Learned estimates of DFT results for real and hypothetical materials (not calculations)

ML-r²SCAN gives RuZr2O6 (P2_1/c, No. 14) (at 300 K) a median vg of heat-carrying phonons of 3.39 km/s.
ML-r²SCAN predicts that WScC2 (R-3m, No. 166) has an ε″ (interband, 1.25 eV) of 12.6.